Machine-learning estimates, not calculations

- m-HfO2, P on Hf's site next to Si on Hf's site: ML-HSE06 binding energy of the pair in charge state -1 0.79 eV
- α-Al2O3, S_O-Li_i complex: ML-estimated HSE06 binding energy of the pair in charge state -1 0.6 eV
- SiC (F-43m), vacancy-assisted Hf on C sites (with V_C), q = 0, 3C: surrogate HSE06 hopping barrier for long-range diffusion 4.82 eV
- diamond cubic Si (Fd-3m), single Pd atom replacing Si immediately neighbouring the Se-on-Si substitution: ML-predicted HSE06 (remark: shallow levels aren't counted) depth of the +2/+1 level below the CBM 0.88 eV
- monoclinic ZrO2, interstitial Al atom [+3]: surrogate r2SCAN rate-limiting migration barrier 2.21 eV
- cubic In2O3, Sc at a site normally held by In adjacent to the Ca_In substitutional defect: estimated HSE06 (remark: shallow levels aren't counted) +1/0 level relative to the VBM 0.48 eV
- wurtzite AlN (P63mc), nickel atom at an interstitial site beside tantalum on the aluminum site: surrogate HSE06 binding energy, neutral complex from neutral partners 0.82 eV
- α-quartz SiO2, K_i interstitial beside Sn on the Si site: estimated HSE06 (remark: shallow levels aren't counted) transition level for +1/-1 relative to the VBM 4.98 eV
- wurtzite GaN, C substituting for Ga paired with Mo substituting for Ga: ML-predicted HSE06 binding energy with pair and constituents neutral 0.87 eV